Estimates from a network trained on simulations (not first-principles results):

compound; symmetry; functional; result
LaMgB5O10; P21/c; ML-r²SCAN; estimated least direct gap 5.76 eV
Ga3Ag3Te2O12; P31m; ML-r²SCAN; distance to the next valence band 0.002 eV
intermetallic Mg7Au2Sn; I4/mmm; ML-r²SCAN; permittivity at 633 nm (ε2) 24.6
intermetallic Mg6PtIn; P4/mmm; ML-r²SCAN; hydrostatic bulk modulus 56 GPa